Properties predicted by machine learning (not simulated directly)

We ran ML-r²SCAN+rVV10 on amorphous Si87Cu13 oxide (remark: a learned potential made the glass) and found that its mean nearest-neighbour bond distance is 1.661 angstrom.

When KTa2(P3O10)(PO4)2 (Cmc21) is calculated with ML-r²SCAN shifted to the HSE06 gap, the refractive index at a wavelength of 589 nm is 1.67.

We ran ML-DFT (r2SCAN) on tetragonal Cu₉Mg₉Ba₇SiP₁₄ (I4/mmm, tetragonal) and found that its theoretical density is 4.45 g/cc.

When monoclinic Ir₃Zn₃Y₂Ca₁₁O₂₃ (P2/c, monoclinic) is calculated with ML-DFT (r2SCAN), the ZPE is 56.9 meV per atom.

When trigonal In₃Pt₂ (P-3m1, trigonal) is calculated with ML-DFT (r2SCAN), the widest phononic band gap is 0 1/cm.

We ran ML-DFT (r2SCAN) on cubic Mo₃P₂O₈ (I-43d, cubic) and found that its electronic polarizability is 20.1 Å³ per formula unit.

When triclinic Pd₃₅Sn₉Ag₇Sc (P-1, triclinic) is calculated with ML-DFT (r2SCAN), the solar-weighted absorptance of an optically thick sample is 36.2 %.

We ran ML-r²SCAN+rVV10 on orthorhombic As₂Te₃ (Pnma, orthorhombic) (300 K) and found that its lattice thermal conductivity κ_L is 0.91 W m-1 K-1.

We ran ML-DFT (r2SCAN) on tetragonal Zr₂Ni₉W (I4/mmm, tetragonal) and found that its energy advantage of parallel spin alignment over the best alternative arrangement is 1 meV per magnetic atom.

We ran ML-r²SCAN+rVV10 with HSE06 band edges on cubic Rb₂Se(111) deposited on cubic Li₂Te(111) and found that its conduction band discontinuity ΔE_c (positive if higher in Rb₂Se) is -0.44 eV.

We ran ML-DFT (r2SCAN) on orthorhombic Zn₅Ni₆Ge (Immm, orthorhombic) and found that its Debye velocity is 3.00 km/s.

We ran ML-DFT (r2SCAN) on orthorhombic Sr₄Mg (Cmmm, orthorhombic) and found that its elastic modulus (E) is 16.2 GPa.